Machine-learning estimates, not calculations

α-Al2O3, complex of a Cl_O substitution and a Mn_i interstitial by ML-HSE06 -> fixed-charge binding energy (q = +3) -0.72 eV